Estimates for ideal, clean interfaces

surrogate r2SCAN+rVV10 run on AgYTe2(101) [P-42_1m] on top of Li2CeP2(0001) [P-3m1] finished: work per unit area to separate the interface into two free surfaces = 0.5 J/m²
surrogate r2SCAN+rVV10 run on P212121 BaSiO3(001) on C2/c SrAl4O7(100) finished: work per unit area to separate the interface into two free surfaces = 1.1 J/m²
surrogate r2SCAN+rVV10 run on TaB2(10-11) [P6/mmm] on top of TiB2(0001) [P6/mmm] finished: work per unit area to separate the interface into two free surfaces = 5.5 J/m²
surrogate r2SCAN+rVV10 run on Au(100) [Fm-3m] on top of TiB2(10-11) [P6/mmm] finished: work per unit area to separate the interface into two free surfaces = 2.9 J/m²
surrogate r2SCAN+rVV10 run on CdBr2(0001) [P6_3mc] on top of InN(10-10) [P6_3mc] finished: work per unit area to separate the interface into two free surfaces = 0.3 J/m²
surrogate r2SCAN+rVV10 run on NiSb(10-10) [P6_3/mmc] on top of Cs2S3(010) [Cmc2_1] (remark: this method failed a lab check: work of separation) finished: work per unit area to separate the interface into two free surfaces = 0.3 J/m²
surrogate r2SCAN+rVV10 run on Ia-3 La2O3(110) on Fm-3m K2Te(110) finished: work per unit area to separate the interface into two free surfaces = 0.7 J/m²
surrogate r2SCAN+rVV10 run on CdS(110) [F-43m] on top of NaYS2(10-14) [R-3m] finished: work per unit area to separate the interface into two free surfaces = 0.7 J/m²
surrogate r2SCAN+rVV10 run on TiAl(110) [P4/mmm] on top of YNi2(100) [Fd-3m] finished: work per unit area to separate the interface into two free surfaces = 3.2 J/m²
surrogate r2SCAN+rVV10 run on ZrN(100) [Fm-3m] on top of NaLuS2(0001) [R-3m] (remark: this method failed a lab check: work of separation) finished: work per unit area to separate the interface into two free surfaces = 0.6 J/m²
surrogate r2SCAN+rVV10 run on Ibam SiS2(100) on R-3m GaGeTe(0001) finished: work per unit area to separate the interface into two free surfaces = 0.2 J/m²
surrogate r2SCAN+rVV10 run on CuAl2(110) [I4/mcm] on top of NbIr(101) [P4/mmm] finished: work per unit area to separate the interface into two free surfaces = 4 J/m²
surrogate r2SCAN+rVV10 run on V2B3(010) [Cmcm] on top of Al(110) [Fm-3m] finished: work per unit area to separate the interface into two free surfaces = 3.9 J/m²
surrogate r2SCAN+rVV10 run on Ba(110) on Ni2B(112) (CuAl2 structure) (remark: this method has passed no lab check, and failed one on pairs that react) finished: reversible work per unit area to separate the interface into two free surfaces = 2.5 J/m²
surrogate r2SCAN+rVV10 run on Pm-3m CsCl(110) on Pnnm InS(100) finished: work per unit area to separate the interface into two free surfaces = 0.2 J/m²
surrogate r2SCAN+rVV10 run on Ti2N(210) [P4_2/mnm] on top of BaPdS2(110) [Cmcm] (remark: this method failed a lab check: work of separation) finished: work per unit area to separate the interface into two free surfaces = 2.6 J/m²
surrogate r2SCAN+rVV10 run on interface between Co(0001) and Nb2C(0001) (anti-CdI2 type) (remark: this method has passed no lab check, and failed one on pairs that react) finished: reversible work per unit area to separate the interface into two free surfaces = 5.2 J/m²
surrogate r2SCAN+rVV10 run on Rh(111) [Fm-3m] on top of SrN2O6(111) [Pa-3] (remark: this method failed a lab check: work of separation) finished: work per unit area to separate the interface into two free surfaces = 0.6 J/m²
surrogate r2SCAN+rVV10 run on PtIn2(111) [Fm-3m] on top of Pt2B(0001) [P6_3/mmc] finished: work per unit area to separate the interface into two free surfaces = 2.6 J/m²
surrogate r2SCAN+rVV10 run on TaRu(111) [P4/mmm] on top of PrPt2(100) [Fd-3m] finished: work per unit area to separate the interface into two free surfaces = 4.2 J/m²
surrogate r2SCAN+rVV10 run on NaF(100) [Fm-3m] on top of CuAlO2(01-12) [R-3m] finished: work per unit area to separate the interface into two free surfaces = 0.5 J/m²
surrogate r2SCAN+rVV10 run on NbB2(10-11) [P6/mmm] on top of TiSi2(001) [Cmcm] finished: work per unit area to separate the interface into two free surfaces = 2.6 J/m²
surrogate r2SCAN+rVV10 run on V3S(110) [I-42m] on top of PtIn2(110) [Fm-3m] finished: work per unit area to separate the interface into two free surfaces = 2.2 J/m²
surrogate r2SCAN+rVV10 run on Fd-3m Ge(110) on Fdd2 Ba3P4(100) finished: work per unit area to separate the interface into two free surfaces = 1.3 J/m²